These calculated values have been blurred a little, so none is exact

Compound & Symmetry & System & Theory & Remark & Result \\
\hline
monoclinic ZrO2 & - & Ca substitutional on Zr paired with a Ge substitutional on Zr & approximate HSE06 & - & E_bind (energy cost of separating the pair) for Ca_Zr²⁻ + Ge_Zr⁰ → (Ca_Zr-Ge_Zr)²⁻ 0.3 eV \\
sinoite (Si2N2O) & - & oxygen–silicon divacancy & approximate HSE06 & - & (0/-) defect level below the bottom of the conduction band 4.61 eV \\
HfO2 & Pca2_1, No. 29 & F substitutional on O paired with a Mg substitutional on Hf & approximate HSE06 & the host may rearrange around F_O–Mg_Hf(+1); the host may rearrange around Mg_Hf(0) & E_bind (energy cost of separating the pair) for F_O⁺ + Mg_Hf⁰ → (F_O-Mg_Hf)⁺ 0.54 eV \\
Al2O3 & C2/m & P migration by the interstitial mechanism, θ-phase, charge +5 & approximate r2SCAN & r2SCAN's barrier changed by +0.41 eV from the smaller supercell to the larger, so it may not be converged in the cell's size; In r2SCAN a form with the displaced host atom further from the guest, or the host further rearranged, lies up to 0.6 eV below the lowest compact form & Em along [0 1 0] 3.24 eV \\
4H-SiC & - & Si-vacancy-assisted migration of Si-site S, doubly negative & approximate r2SCAN & - & 2D migration barrier in the (0 0 1) plane 4.75 eV \\
zinc-blende InP & F-43m & N on P's site next to interstitial H & approximate HSE06 & - & donor ionization energy (+/0) -0.29 eV \\
C & Fd-3m, No. 227 & substitutional Si paired with substitutional Si & approximate HSE06 & - & E_bind (energy cost of separating the pair) for Si_C⁰ + Si_C⁰ + h⁺ → (Si_C-Si_C)⁺ -2.91 eV \\
alpha-quartz GeO2 & P3_121, No. 152 & F substitutional on O paired with a N substitutional on O & approximate HSE06 & F_O–N_O(0) has rearranged away from the named sites & E_bind (energy cost of separating the pair) for F_O⁺ + N_O⁻ → (F_O-N_O)⁰ 3.12 eV \\
BN & F-43m & Hf migration by the vacancy mechanism, zinc-blende, on B's site, paired with a vacancy of B, charge -2 & approximate r2SCAN & - & barrier to long-range migration in three dimensions 5.28 eV \\
zinc-blende GaAs & - & P interstitial migration, singly positive & approximate HSE06 & - & barrier to long-range migration in three dimensions 0.87 eV \\
wurtzite GaN & P6_3mc, No. 186 & Cd substitutional on Ga paired with a Mn substitutional on Ga & approximate HSE06 & - & E_bind (energy cost of separating the pair) for Cd_Ga⁻ + Mn_Ga⁺ → (Cd_Ga-Mn_Ga)⁰ 0.68 eV \\
HfZrO4 & Pc, No. 7 & N substitutional on O paired with a Ti substitutional on Hf, ordered alloy structure & approximate HSE06 & - & E_bind (energy cost of separating the pair) for N_O⁻ + Ti_Hf²⁻ → (N_O-Ti_Hf)³⁻ -0.44 eV \\
β-Ga2O3 & C2/m, No. 12 & Be substitutional on Ga paired with a Zn substitutional on Ga & approximate HSE06 & the host may rearrange around Be_Ga–Zn_Ga(+2) & E_bind (energy cost of separating the pair) for Fermi level at the host's own trapped hole's level 0.32 eV \\
LaAlO3 & R-3c & Ga migration by the interstitial mechanism, rhombohedral, charge +1 & approximate r2SCAN & - & barrier to long-range migration in three dimensions 0.69 eV \\
alpha-quartz SiO2 & P3221 & B on Si's site next to interstitial F & approximate HSE06 & B_Si–F_i(0) can rearrange into a lower defect; B_Si–F_i can rearrange into a lower defect; F_i can rearrange into a lower defect & E_bind (energy cost of separating the pair) for B_Si⁰ + F_i⁰ → (B_Si-F_i)⁰ 2.87 eV \\
β-Si3N4 & - & P interstitial migration, singly positive & approximate HSE06 & - & Em along [0 0 1] 0.5 eV \\